compound; symmetry; system; functional; tunnelling percent of conductivity
Tb2CuS2O12H4; P21/c; at a temperature of 300 K; ML-r²SCAN; 21